Learned estimates of DFT results for possibly hypothetical materials (not simulated directly).

a-Ta₀.₆₄Hf₀.₁₈La₀.₁Si₀.₀₈O₂.₂₇ | ML-r2SCAN+rVV10 (remark: a learned potential made the glass) | ΔE_form: -3.22 eV/atom
junction between LaₓY₁₋ₓScO₃ (x = 0.5) and BaₓSr₁₋ₓTiO₃ (x = 0.5), coherently strained to (001)-oriented SrSnO₃ | an ML model of a dielectric-dependent hybrid+SOC (remark: this method failed a lab check) | valence band offset ΔE_v (positive if lower in Ba₀.₅Sr₀.₅TiO₃): -0.38 eV
monoclinic magnesium tetraboride (MgB₄) in C2/m, monoclinic, (001)-oriented surface | ML-RPBE | RPBE-calculated adsorption energy E_ads for CO: -1.27 eV
C9H9N3O4 in P-1, (03-2) surface, from the bulk band edges | ML-hybrid DFT (HSE06) | valence band maximum below the vacuum level: 6.43 eV
orthorhombic AlPtRbS₃ in Cmcm, orthorhombic | ML-DFT (r2SCAN) | estimated energy band gap: 1.38 eV
monoclinic F₄MgMn₃O₄ in Pm, monoclinic | ML-hybrid DFT (HSE06) | estimated energy band gap: 2.61 eV
a-Hf₀.₆₂La₀.₂Zr₀.₁₄Y₀.₀₄O₁.₈₈ | ML-r2SCAN+rVV10 (remark: a learned potential made the glass) | ΔE_form: -3.76 eV/atom
amorphous Si53Mg47 oxynitride with 30% N | ML-DFT (r2SCAN) (remark: a learned potential made the glass) | energy of formation per atom: -2.33 eV/atom
hexagonal GeN₂ScV₂ (101̄0) in P6₃/mmc, hexagonal | ML-DFT (r2SCAN) | work function φ: 3.34 eV
trigonal AcF₈Fr₂Y in P3̄m1, trigonal | ML-r2SCAN and HSE06 | ion-clamped dielectric constant: 2.16
a-SiBiOxNy (Si:Bi = 65:35, O:N = 29:71) | ML-r2SCAN+rVV10 (remark: a learned potential made the glass) | mass per unit volume: 5.18 g cm⁻³
junction between β-Al₀.₅In₀.₂₅Ga₁.₂₅O₃ and β-(AlₓIn₁₋ₓ)₂O₃ (x = 0.75), coherently strained to (2̄01)-oriented β-Al₀.₇₅Ga₁.₂₅O₃ | an ML model of a dielectric-dependent hybrid+SOC (remark: this method failed a lab check) | valence band offset ΔE_v (positive if lower in β-Al₁.₅In₀.₅O₃): 0.19 eV